Machine-learning estimates, not calculations

P42/mnm RuO2(110) on P212121 KAs(001) by ML-r2SCAN+rVV10 (remark: this method failed a lab check: work of separation) → work of separation 1.11 J/m²
Fm-3m Co2FeAl(100) on Fm-3m Au(110) by ML-r2SCAN+rVV10 → work of separation 3.5 J/m²
F-43m BP(111)B on P-3m1 SrMg2N2(0001) by ML-r2SCAN+rVV10 → work of separation 2.86 J/m²
cubic FeNi3(100) on a cubic Cs2PtCl6(100) substrate by ML-r2SCAN+rVV10 (remark: this method failed a lab check: work of separation) → work of separation 0.43 J/m²